Estimated by a model fitted to DFT

With ML-estimated HSE06, we obtain for substitutional Ga on the B sublattice next to La at a B site in cubic BN a binding energy in the neutral charge state of -0.14 eV. Calculations on the C_O-V_Be pair in wurtzite BeO (space group P63mc) with ML-HSE06 yield a binding energy (attraction positive) for C_O(+2) + v_Be(-1) → C_O–v_Be(+1) of 5.21 eV.